Crystal & Symmetry & Case & Theory & Surface formation energy [J/m2] \\
\hline
Mg26Sc3Co5B2Mo & P-6m2 & (0001) surface & ML-r2SCAN & 0.80 \\